Machine-learning estimates, not calculations

When a carbon atom occupying an arsenic site next to scandium substituting for boron in cubic BAs is calculated with ML-predicted HSE06, the stabilization energy of the pair in C_As(-1) + Sc_B(0) → C_As–Sc_B(-1) is 0.76 eV.